These calculated values have been blurred a little, so none is exact

crystal & space group & system & functional & remark & result \\
\hline
baddeleyite-type HfO$_2$ & - & Ti$_\text{Hf}$-S$_\text{O}$ & approximate HSE & - & charge-state transition level (1−/0) referenced to the VBM 4.53 eV \\
HfZrO4 & Pc & Ta on Hf's site next to Y on Zr's site, an ordered alloy & approximate HSE & some electrons of Ta_Hf–Y_Zr(-3) may be the host's own & charge-state transition level (3−/1−) referenced to the VBM 5.4 eV \\
α-Al$_2$O$_3$ & R-3c & Y$_\text{Al}$-F$_\text{O}$ & approximate HSE & some electrons of F_O–Y_Al(-2) may be the host's own & charge-state transition level (2−/1−) referenced to the VBM 7.63 eV \\
wurtzite GaN & P6$_3$mc & Mn$_\text{Ga}$-Ge$_\text{Ga}$ & approximate HSE & - & charge-state transition level (0/1+) referenced to the VBM 1.19 eV \\
alpha-quartz SiO$_2$ & - & O$_\text{i}$-Zr$_\text{Si}$ & approximate HSE & - & charge-state transition level (2−/1−) referenced to the VBM 3.99 eV \\
B1 MgO & - & V$_\text{Mg}$-Ga$_\text{Mg}$ & approximate HSE & - & charge-state transition level (1−/0) referenced to the VBM 0.68 eV \\
wurtzite AlN & P6$_3$mc & Sc$_\text{Al}$-Be$_\text{Al}$ & approximate HSE & - & charge-state transition level (0/1+) referenced to the VBM -0.4 eV \\
ZnGaInO$_4$ & P2/m & N$_\text{O}$-Li$_\text{Zn}$, an ordered alloy & approximate HSE & - & charge-state transition level (1−/3+) referenced to the VBM 1.78 eV \\
beta-Ga2O3 & C2/m & C on O's site next to interstitial H & approximate HSE & C_O–H_i(+5) may not be converged; the host may rearrange around C_O–H_i(+5) & charge-state transition level (3+/5+) referenced to the VBM 1.48 eV \\
4H-SiC & P6$_3$mc & H$_\text{i}$-Mg$_\text{Si}$ & approximate HSE & - & charge-state transition level (1−/0) referenced to the VBM 0.62 eV \\
hexagonal La2O3 & P-3m1 & Y on La's site & approximate HSE & - & charge-state transition level (0/1+) referenced to the VBM 0.37 eV \\
c-Si & - & S$_\text{Si}$-Pt$_\text{Si}$ & approximate HSE & - & charge-state transition level (1+/2+) referenced to the VBM 0.33 eV \\
baddeleyite (ZrO$_2$) & - & V$_\text{O}$-C$_\text{O}$ & approximate HSE & C_O–v_O(+6) may not be converged & charge-state transition level (0/6+) referenced to the VBM 1.97 eV \\
sinoite (Si$_2$N$_2$O) & - & P$_\text{Si}$-C$_\text{N}$ & approximate HSE & - & charge-state transition level (2−/0) referenced to the VBM 5.77 eV \\
cubic Sc2O3 & Ia-3 & vacancy of O next to interstitial H & approximate HSE & the atom fills the vacancy & charge-state transition level (0/1+) referenced to the VBM 4.79 eV \\
2H-WS2 & P63/mmc & Re on W's site & approximate HSE & the donor level of Re_W is probably too deep & charge-state transition level (0/1+) referenced to the VBM 1.22 eV \\
rutile GeO2 & P42/mnm & N on O's site next to N on O's site & approximate HSE & - & charge-state transition level (2−/1−) referenced to the VBM 2.16 eV \\
zincblende SiGe & - & V$_\text{Ge}$-B$_\text{Ge}$, an ordered alloy & approximate HSE & B_Ge–v_Ge(-2) can rearrange into a lower defect; B_Ge–v_Ge(-3) can rearrange into a lower defect; at or just beyond a band edge in HSE06 & charge-state transition level (3−/2−) referenced to the VBM 1.1 eV \\